Neural-network predictions for materials that may not exist

TiRhAl (space group P-62m, #189)
functional: ML-r2SCAN
Poisson's ratio (μ): 0.318

BaSb2 (space group Pc, #7)
functional: ML-r²SCAN+rVV10
Poisson's ratio (μ): 0.276

CrGe (space group C2/m)
functional: ML-r2SCAN
Poisson's ratio (μ): 0.168

Ba2Ti2Sn6PoO14 (space group P-1, #2)
functional: ML-r2SCAN
Poisson's ratio (μ): 0.253

Y3Zn2Li7 (space group Ama2)
functional: ML-r2SCAN
Poisson's ratio (μ): 0.277

Ge14RhAu3 (space group P-1)
functional: ML-r2SCAN
Poisson's ratio (μ): 0.279

La4In3Si (space group Pmm2, #25)
functional: ML-r2SCAN
Poisson's ratio (μ): 0.271

In5Sn4Bi2 (space group C2/m, #12)
functional: ML-r2SCAN
Poisson's ratio (μ): 0.409

Hf2O3Te (space group Pca2_1, #29)
functional: ML-r2SCAN
Poisson's ratio (μ): 0.272

SnMn3TiO8 (space group Cm, #8)
functional: ML-r²SCAN+U
Poisson's ratio (μ): 0.322

Ba8Sr9Al12Bi3Au9 (space group R3m, #160)
functional: ML-r2SCAN
Poisson's ratio (μ): 0.276

Hf2NiRu (space group P4/mmm, #123)
functional: ML-r2SCAN
Poisson's ratio (μ): 0.313

ZnMoF6 (space group R-3m, #166)
functional: ML-r2SCAN
Poisson's ratio (μ): 0.298

BaSrAg2BiSb (space group P-6m2, #187)
functional: ML-r²SCAN+rVV10
Poisson's ratio (μ): 0.243

SrCa3Cu25Ag2 (space group P6_3mc, #186)
functional: ML-r2SCAN
Poisson's ratio (μ): 0.332

Ge2H5KN3O4PS (space group P-1, #2)
functional: ML-r²SCAN+rVV10
Poisson's ratio (μ): 0.285

SrGaB12 (space group Fmm2, #42)
functional: ML-r2SCAN
Poisson's ratio (μ): 0.186

SrPtSe (space group P63/mmc)
functional: ML-r²SCAN+rVV10
Poisson's ratio (μ): 0.309

Rb2YMgS4 (space group P1)
functional: ML-r2SCAN
Poisson's ratio (μ): 0.286

LaPt5 (space group P6/mmm, #191)
functional: ML-r2SCAN
Poisson's ratio (μ): 0.328

Ni5SiB2 (space group I4/mmm, #139)
functional: ML-r2SCAN
Poisson's ratio (μ): 0.330

La2RuPt3Si4 (space group Pna21)
functional: ML-r2SCAN
Poisson's ratio (μ): 0.288

La2Sr3In6 (space group P-6m2, #187)
functional: ML-r2SCAN
Poisson's ratio (μ): 0.260

Ca3CoSn3Ge4 (space group P-3)
functional: ML-r2SCAN
Poisson's ratio (μ): 0.278

LaMn5Bi2Rh (space group P3m1)
functional: ML-r2SCAN
Poisson's ratio (μ): 0.312

Y5Mg8Ga3CuPd4 (space group P-4m2, #115)
functional: ML-r2SCAN
Poisson's ratio (μ): 0.336

Fe4SnPdO8 (space group I4/mmm)
functional: ML-r2SCAN
Poisson's ratio (μ): 0.360

ZrPb6Al2 (space group C2/m, #12)
functional: ML-r2SCAN
Poisson's ratio (μ): 0.347

Hf23MgC9N12 (space group P2/c, #13)
functional: ML-r2SCAN
Poisson's ratio (μ): 0.216

Mn18Ga12Si10Pd5Rh5 (space group I4mm, #107)
functional: ML-r2SCAN
Poisson's ratio (μ): 0.279

Mn7Ru6 (space group R-3m, #166)
functional: ML-r2SCAN
Poisson's ratio (μ): 0.290

TiGa2Ni5 (space group P4/nmm, #129)
functional: ML-r2SCAN
Poisson's ratio (μ): 0.329